Estimates for ideal, clean interfaces

BaMoO₃ (111) on AlB2-type YSi₂ (101̄0) by surrogate r²SCAN+rVV10 -> interfacial work of separation 2.55 J/m²
P₂O₅ (100) on RbBr (100) by surrogate r²SCAN+rVV10 -> interfacial work of separation 0.16 J/m²